ML-r²SCAN gives the strontium lanthanum antimonide SrLa2Sb9 (P4/mmm, #123) an incompressibility of 55 GPa.
ML-r2SCAN+rVV10 predicts that a-Si24.8Al13.3O46.4N15.5 (remark: a learned potential made the glass) has a dens. of 2.72 g cm⁻³.
ML-r²SCAN gives an isolated Ir impurity in calcium (P63/mmc, #194) a solution energy E_sol (elemental solute reference) of -0.23 eV.
ML-r2SCAN with HSE06's shift gives amorphous germanium-antimony-tellurium (35 at.% Ge, 5 at.% Sb and 60 at.% Te) (remark: a learned potential made the glass; this method failed a lab check) an estimated Tauc band gap of 0.42 eV.
ML-r2SCAN with HSE06 band edges predicts that Zr2Ga deposited on AlGaAs2(110) (remark: this method failed a lab check) has an n-SBH of 0.69 eV.
ML-r²SCAN gives intermetallic TaCoZr (P63/mmc, #194) a bare plasma frequency ω_pl of 3.34 eV.
ML-r²SCAN gives the (10-1) facet of mercury cadmium oxide HgCd5O6 (C2/m, #12) an ionization potential of 4.99 eV.
ML-r²SCAN predicts that PrMgSrSbO6(-112) surface (P-1, #2) (remark: 4f levels left out) has an ionization potential of 6.05 eV.
ML-r²SCAN predicts that the calcium nickel molybdenum arsenide CaNi4Mo2As4 (P-3m1, #164) has a ΔH_f of -0.43 eV/atom.
ML-r²SCAN gives an isolated Ge impurity in tantalum metal (Im-3m, #229) a solution energy E_sol (elemental solute reference) of -0.56 eV.
ML-r²SCAN gives the sodium praseodymium gold oxide NaPr4Au3O8 (P-421m, #113) (temperature: 300) a direction-averaged phonon thermal conductivity of the isotopically pure crystal at 300 K from the Boltzmann transport equation with r2SCAN of 2.90 W/mK.
ML-r2SCAN+rVV10 predicts that α-Bi2Ti4O11(100) on a body-centered cubic Ta(100) substrate (remark: this method failed a lab check) has an interfacial work of separation of 2.83 J m-2.
ML-r²SCAN predicts that Te and Ru on each other's sites in ZrRuTe (P4/nmm) (charge: 0) has a close anti-site pair energy of 3.43 eV.
ML-r²SCAN predicts that the (100) facet of yttrium zinc nitride Y3ZnN (Pm-3m, #221) has a surface energy σ of 1.09 J m-2.
ML-r²SCAN gives the Ta impurity in Rh at T = 850 K a free energy of solute segregation to grain boundaries of -0.18 eV.
ML-r2SCAN with HSE06 band edges predicts that Rh at the Si position (RhSi) in chromium disilicide (P6222, #180) (in the growth limit that most favours this defect) (remark: further charges may be stable) has a defect formation energy E^f for a mid-gap Fermi level of 2.12 eV.
ML-r2SCAN+rVV10 gives monolayer HfSe2 on Co(0001) a W_ad (unrelaxed) of 1.03 J m-2.
an ML model of an optimally tuned hybrid with spin-orbit coupling predicts that the rubidium sodium copper oxide RbNa2CuO2 (I4mm, #107) has an estimated band gap E_g of 4.35 eV.
ML-r²SCAN gives Sr3Nd2Th10In3Rh3 (R-3) (remark: without LO-TO splitting) a highest Γ-point phonon frequency of 149 cm-1.
ML-r2SCAN+rVV10 gives ML MoSSe (S side down)/Cd(0001) a W_ad (unrelaxed) of 0.51 J m-2.
ML-r²SCAN predicts that a-Al17.3Si9.4Y8.3Ti2.6O62.4 (remark: a learned potential made the glass) has a formation energy of -3.24 eV/atom.
ML-HSE06 + spin-orbit coupling predicts that the In0.3125Al0.6875As0.0625P0.9375/AlxGa1−xAs (x = 0.125) heterojunction (substrate: GaAs(001)) (remark: this method failed a lab check) has a conduction band lineup (Al0.125Ga0.875As measured from In0.3125Al0.6875As0.0625P0.9375) of 0.07 eV.
ML-r2SCAN+U gives Na2FeAlSi4O12 (C2) a shear modulus μ of 76 GPa.
ML-r²SCAN predicts that Sc6PbSe3S2 (C2/m) has a bare plasma frequency ω_pl of 3.07 eV.
ML-r²SCAN gives the zirconium tantalum carbide ZrTa2C2 (Fddd, #70) a shear modulus μ of 125 GPa.
ML-r2SCAN+rVV10 predicts that ML MoSe2/Cu(111) has a W_ad (unrelaxed) of 0.91 J m-2.
ML-r²SCAN predicts that the H impurity in Al at T = 550 K has a free energy of solute segregation to grain boundaries of -0.20 eV.
ML-r2SCAN with HSE06 band edges gives Br on S's site in FeAsS (P21/c) (remark: further charges may be stable) a (1−/0) CTL above the VBM of 1.19 eV.
ML-r2SCAN+rVV10 with HSE06 band edges predicts that orthorhombic P(010) on a trigonal ZrS2(0001) substrate has a valence band lineup (P measured from ZrS2) of 1.59 eV.
ML-r²SCAN predicts that iron-molybdenum-sodium-boron metallic glass (42 at.% Fe, 24 at.% Mo, 14 at.% Na and 20 at.% B) (remark: a learned potential made the glass) has a dens. of 6.40 g cm⁻³.
ML-HSE06 + spin-orbit coupling gives Si0.875Sn0.125/In0.8125Al0.1875P on In0.25Al0.75P(001) (remark: this method failed a lab check) a conduction band lineup (In0.8125Al0.1875P measured from Si0.875Sn0.125) of 0.38 eV.
ML-HSE06 + spin-orbit coupling predicts that Si0.75Ge0.25/Si on GaAs(110) (remark: this method failed a lab check) has a valence band lineup (Si0.75Ge0.25 measured from Si) of 0.14 eV.